Values estimated by a neural network for real and hypothetical materials (not calculations)

crystal	space group	system	functional	percentage of lattice thermal conductivity from wave-like tunnelling
AgLiNa3Cs3S4	P6_3/m, hexagonal	evaluated at temperature T = 300 K	ML-r2SCAN+rVV10	19